ML-DFT-r2SCAN gives tetragonal ordered LaPt2Sb0.5As1.5 (No. 115) an elastic constant (C66) of 30.6 GPa.